Estimates for ideal, clean interfaces

Compound	Functional	Remark	Work of separation [J/m²]
K(110) in contact with TaSi₂(0001)	surrogate r2SCAN+rVV10	this method has passed no lab check, and failed one on pairs that react	0.97
Ag(001) in contact with LaAlO₃(101̄4)	surrogate r2SCAN+rVV10	this method failed a lab check: a work of adhesion's change between two substrates	0.81
Ir(100)/hexagonal CdS(112̄0) interface	surrogate r2SCAN+rVV10	this method failed a lab check: work of separation	2.08
PtSn₂(111)/Co₂FeAl(110) interface	surrogate r2SCAN+rVV10	-	2.19
hexagonal Co(0001)/AlP(111)A interface	surrogate r2SCAN+rVV10	this method failed a lab check: work of separation	2.73
ZrW₂(111)/ScRh₃(111) interface	surrogate r2SCAN+rVV10	-	5.35
TaAs₂(101̄)/LiOH(001) interface	surrogate r2SCAN+rVV10	this method failed a lab check: work of separation	0.28
TaSe₃(001)/MgSiN₂(010) interface	surrogate r2SCAN+rVV10	this method failed a lab check: work of separation	0.55
Imm2 Cu2SnTe3(010) on I4/m Hf5Te4(100)	surrogate r2SCAN+rVV10	-	0.6
CaTi₂O₄(010)/hexagonal GaN(101̄0) interface	surrogate r2SCAN+rVV10	this method failed a lab check: work of separation	2.04
YPt₂(110)/Ti₂GaN(0001) interface	surrogate r2SCAN+rVV10	-	4.58
Ru₅Si₃(100)/YbPd(111) interface	surrogate r2SCAN+rVV10	-	3.4
CuInSe₂(110)/Sm₂O₂Te(103) interface	surrogate r2SCAN+rVV10	-	0.64
SrCaSi(100)/YOF(0001) interface	surrogate r2SCAN+rVV10	-	0.47
Sn(110)/LiTl(100) interface	surrogate r2SCAN+rVV10	-	1.24
Cd(0001) in contact with MgB-terminated MgB₂(101̄4)	surrogate r2SCAN+rVV10	this method has passed no lab check, and failed one on pairs that react	1.38
V₂C(010)/MgH₂(100) interface	surrogate r2SCAN+rVV10	this method failed a lab check: work of separation	2.39
Cu₃Au(110)/Sr₂SnS₄(100) interface	surrogate r2SCAN+rVV10	this method failed a lab check: work of separation	1.08
WSi₂(101)/TlBiS₂(101̄1) interface	surrogate r2SCAN+rVV10	this method failed a lab check: work of separation	1.26
Pa(110)/NbAs₂(201̄) interface	surrogate r2SCAN+rVV10	-	3.25
P63/mmc Sr(10-11) on Immm V3B4(001)	surrogate r2SCAN+rVV10	-	1.48
TiSi₂(010) [Cmcm]/TaSb₂(201̄) interface	surrogate r2SCAN+rVV10	-	2.05
I4/m Nb5Se4(110) on P6/mmm TaB2(10-12)	surrogate r2SCAN+rVV10	-	2.04
Be(0001) in contact with BaO(110)	surrogate r2SCAN+rVV10	this method failed a lab check: a work of adhesion's change between two substrates	0.68